Estimates from a network trained on simulations for real and hypothetical materials (not first-principles results)

[ML-hybrid DFT (HSE06)] GaCuAu (I4mm): predicted band gap = 0.00 eV
[ML-hybrid DFT (HSE06)] RhAu₂Zn (P4/mmm): predicted band gap = 0.00 eV
[ML-hybrid DFT (HSE06)] Ca₆Ge₂Br₃Cl (C2/m): predicted band gap = 0.99 eV
[ML-hybrid DFT (HSE06)] Na₂ReONI₅ (Pnma): predicted band gap = 1.85 eV
[ML-hybrid DFT (HSE06)] ZrO₂(NO₂) (Pmmn): predicted band gap = 3.13 eV
[ML-hybrid DFT (HSE06)] Al8ZnCd3S15O (C2/m): predicted band gap = 3.13 eV
[ML-hybrid DFT (HSE06)] CaLaS₂I (P3m1): predicted band gap = 3.54 eV
[ML-hybrid DFT (HSE06)] N₉S₂ (C2): predicted band gap = 2.13 eV